Surrogate-model predictions

[ML-HSE06] 3C-SiC, single As atom replacing Si directly beside B on the C sublattice: binding energy of the complex formed via As_Si(+1) + B_C(0) → As_Si–B_C(+1) = 0.72 eV